At the ML-HSE06, on the structure from r2SCAN+U level, Ti$_{5}$Sr$_{4}$Si$_{4}$O$_{22}$ in C2/m, No. 12 shows an electronic contribution to the dielectric constant of 3.8.